Pm-3m SrTiO3(110) on Pbca ZnAs(010) by ML-r2SCAN+rVV10 with HSE06 band edges -> valence-band offset (film minus the substrate) -2.88 eV
hexagonal MoS<sub>2</sub>(0001)/tetragonal CdZnTe<sub>2</sub>(100) [zincblende (110)] by ML-r2SCAN+rVV10 with HSE06 band edges -> valence-band offset (film minus the substrate) -0.35 eV
orthorhombic GeAsSe(001)/orthorhombic Bi<sub>2</sub>S<sub>3</sub>(100) by ML-r2SCAN+rVV10 with HSE06 band edges -> valence-band offset (film minus the substrate) -0.01 eV
cubic GaAs(110)/antifluorite K<sub>2</sub>Te(110) by ML-r2SCAN+rVV10 with HSE06 band edges -> valence-band offset (film minus the substrate) 1.22 eV
cubic KZnF<sub>3</sub>(110)/tetragonal ZnSiAs<sub>2</sub>(110) by ML-r2SCAN+rVV10 with HSE06 band edges -> valence-band offset (film minus the substrate) -4.45 eV
orthorhombic In<sub>4</sub>Se<sub>3</sub>(010)/orthorhombic Ba<sub>3</sub>P<sub>4</sub>(110) by ML-r2SCAN+rVV10 with HSE06 band edges -> valence-band offset (film minus the substrate) -0.03 eV
tetragonal GeO<sub>2</sub>(110)/rock-salt NiO(100) by ML-r2SCAN+rVV10 with HSE06 band edges -> valence-band offset (film minus the substrate) -2.22 eV
cubic Cs<sub>2</sub>TeBr<sub>6</sub>(111)/trigonal Pr<sub>2</sub>O<sub>2</sub>S(01-11) by ML-r2SCAN+rVV10 with HSE06 band edges (remark: 4f levels left out) -> valence-band offset (film minus the substrate) -0.92 eV
loellingite FeAs<sub>2</sub>(101)/tetragonal PdS<sub>2</sub>(110) by ML-r2SCAN+rVV10 with HSE06 band edges -> valence-band offset (film minus the substrate) -0.04 eV
cubic Gd<sub>2</sub>O<sub>3</sub>(110)/cubic MgTe<sub>2</sub>(110) by ML-r2SCAN+rVV10 with HSE06 band edges (remark: 4f levels left out) -> valence-band offset (film minus the substrate) -2.05 eV
P4/nmm WO3(001) on R-3m CdCN2(01-12) by ML-r2SCAN+rVV10 with HSE06 band edges -> valence-band offset (film minus the substrate) -1.93 eV
rhombohedral Bi<sub>2</sub>GeTe<sub>4</sub>(0001)/tetragonal SnO<sub>2</sub>(110), lattice match 3 by ML-r2SCAN+rVV10 with HSE06 band edges -> valence-band offset (film minus the substrate) 3.08 eV
rock-salt MgO(100)/ilmenite-type CaSnO<sub>3</sub>(0001) by ML-r2SCAN+rVV10 with HSE06 band edges -> valence-band offset (film minus the substrate) 0.86 eV
Pnnm RuSb2(010) on R-3m Sr3P2O8(01-12) by ML-r2SCAN+rVV10 with HSE06 band edges -> valence-band offset (film minus the substrate) 2.90 eV
cubic Li<sub>3</sub>Sb(100)/trigonal BaMg<sub>2</sub>Sb<sub>2</sub>(0001) by ML-r2SCAN+rVV10 with HSE06 band edges -> valence-band offset (film minus the substrate) 0.73 eV
stannite Ag<sub>2</sub>ZnSnS<sub>4</sub>(001)/tetragonal AgGaS<sub>2</sub>(110) by ML-r2SCAN+rVV10 with HSE06 band edges -> valence-band offset (film minus the substrate) 0.71 eV